Output of a DFT surrogate for known or invented materials (not first-principles results):

1. RbSrGaF6 (space group Pna21): ML-r2SCAN shifted to the HSE06 gap α_direct at λ = 589 nm 0 per μm